Values estimated by a neural network.

## RbSbHF3 (P-1), (1-10) surface, from the bulk band edges
ML-r²SCAN results
IP: 6.0 eV

## CsCa(NH2)3 (No. 14), (100) slab, from the bulk band edges
ML-r²SCAN results
IP: 3.6 eV

## Li6Mn3Zn5Te7Se4 (R3m), (11-20) surface, from the bulk band edges
ML-r²SCAN results
IP: 5.1 eV

## NiO (Cmme), (001) surface, from the bulk band edges
ML-r2SCAN+rVV10 results
IP: 5.1 eV